Estimates from a network trained on simulations for known or invented materials

ML-r²SCAN + SOC gives Sr2Nb2SiF18 (P1) a SOC-corrected r2SCAN band gap of 5.17 eV. ML-r²SCAN + SOC predicts that RbPbF3 (Pm-3m) has a SOC-corrected r2SCAN band gap of 2.20 eV. ML-r²SCAN + SOC gives tetragonal Sr<sub>2</sub>CaZn<sub>3</sub>F<sub>12</sub> (I4/mcm) a SOC-corrected r2SCAN band gap of 5.39 eV. ML-r²SCAN + SOC gives YP5O14 (P1) a SOC-corrected r2SCAN band gap of 6.37 eV. ML-r²SCAN + SOC gives monoclinic Sr<sub>2</sub>TeSe<sub>5</sub> (Cm) a SOC-corrected r2SCAN band gap of 0.53 eV. ML-r²SCAN + SOC gives orthorhombic GaSi<sub>3</sub>C<sub>3</sub>N (C222<sub>1</sub>) a SOC-corrected r2SCAN band gap of 2.22 eV. ML-r²SCAN + SOC predicts that triclinic Zr<sub>6</sub>Al<sub>4</sub>As<sub>2</sub>Se<sub>17</sub> (P1) has a SOC-corrected r2SCAN band gap of 0.78 eV. ML-r²SCAN + SOC predicts that orthorhombic Rb<sub>2</sub>TeOF<sub>4</sub> (Cmcm) has a SOC-corrected r2SCAN band gap of 5.58 eV. ML-r²SCAN + SOC predicts that monoclinic Ge<sub>11</sub>P<sub>8</sub>H<sub>12</sub>O<sub>21</sub> (Cm) has a SOC-corrected r2SCAN band gap of 3.60 eV. ML-r²SCAN + SOC gives trigonal MgTa<sub>2</sub>N<sub>4</sub> (P-3m1) a SOC-corrected r2SCAN band gap of 1.13 eV. ML-r²SCAN + SOC predicts that orthorhombic Ag<sub>2</sub>FeSnSe<sub>2</sub>S<sub>2</sub> (Fmm2) has a SOC-corrected r2SCAN band gap of 0.34 eV. ML-r²SCAN + SOC gives monoclinic C<sub>16</sub>H<sub>12</sub>N<sub>2</sub>O<sub>5</sub>Pb (C2/c) a SOC-corrected r2SCAN band gap of 2.19 eV. ML-r²SCAN + SOC gives monoclinic C<sub>16</sub>H<sub>14</sub>Br<sub>2</sub>N<sub>2</sub> (P2<sub>1</sub>/c) a SOC-corrected r2SCAN band gap of 3.22 eV. ML-r²SCAN + SOC gives monoclinic N<sub>12</sub>H<sub>10</sub>CrO<sub>6</sub> (P2<sub>1</sub>) a SOC-corrected r2SCAN band gap of 2.18 eV. ML-r²SCAN + SOC predicts that tetragonal AgMg<sub>2</sub>AlS<sub>4</sub> (I-42m) has a SOC-corrected r2SCAN band gap of 3.07 eV. ML-r²SCAN + SOC gives monoclinic Na<sub>6</sub>SrCa<sub>3</sub>Pa<sub>2</sub>Se<sub>12</sub> (C2/m) a SOC-corrected r2SCAN band gap of 1.63 eV. ML-r²SCAN + SOC gives monoclinic Cs<sub>2</sub>Sc<sub>2</sub>ZrSe<sub>6</sub> (C2/m) a SOC-corrected r2SCAN band gap of 1.29 eV. ML-r²SCAN + SOC predicts that hexagonal Ca₃TlN₃ (P6₃/m, #176) has a SOC-corrected r2SCAN band gap of 0.79 eV. ML-r²SCAN + SOC predicts that monoclinic AlIn<sub>2</sub>TeAsSe<sub>2</sub> (Cm) has a SOC-corrected r2SCAN band gap of 0.95 eV. ML-r²SCAN + SOC predicts that Li4Mg3Ag6Sn3Se9S7 (C2/c) has a SOC-corrected r2SCAN band gap of 0.61 eV. ML-r²SCAN + SOC predicts that monoclinic Sr<sub>5</sub>Nb<sub>2</sub>O<sub>9</sub>(O<sub>2</sub>) (C2/c) has a SOC-corrected r2SCAN band gap of 3.30 eV. ML-r²SCAN + SOC predicts that monoclinic NaHfO(SbO<sub>4</sub>) (C2/c) has a SOC-corrected r2SCAN band gap of 3.31 eV. ML-r²SCAN + SOC predicts that rhombohedral Ge<sub>4</sub>Se<sub>3</sub>O (R3) has a SOC-corrected r2SCAN band gap of 1.22 eV. ML-r²SCAN + SOC gives orthorhombic Y<sub>6</sub>SbHS<sub>13</sub> (Pnma) a SOC-corrected r2SCAN band gap of 1.47 eV. ML-r²SCAN + SOC gives Ge3SiH4 (P3m1) a SOC-corrected r2SCAN band gap of 1.48 eV. ML-r²SCAN + SOC predicts that monoclinic Rb<sub>2</sub>UO<sub>2</sub>Se<sub>2</sub> (C2/m) has a SOC-corrected r2SCAN band gap of 1.16 eV. ML-r²SCAN + SOC gives monoclinic Cu<sub>2</sub>Mg<sub>3</sub>GeO<sub>6</sub> (C2/m) a SOC-corrected r2SCAN band gap of 1.90 eV. ML-r²SCAN + SOC predicts that TlAgZn2As2S6 (I-42m) has a SOC-corrected r2SCAN band gap of 1.75 eV. ML-r²SCAN + SOC gives hexagonal SrTiSi<sub>3</sub>O<sub>9</sub> (P-6c2) a SOC-corrected r2SCAN band gap of 3.66 eV. ML-r²SCAN + SOC gives RbTi2(VO4)3 (R-3) a SOC-corrected r2SCAN band gap of 2.74 eV. ML-r²SCAN + SOC gives hexagonal Ca<sub>3</sub>ScN<sub>3</sub> (P6<sub>3</sub>/m) a SOC-corrected r2SCAN band gap of 1.58 eV. ML-r²SCAN + SOC predicts that Li3Tl2RhO6 (C2/m) has a SOC-corrected r2SCAN band gap of 0.87 eV.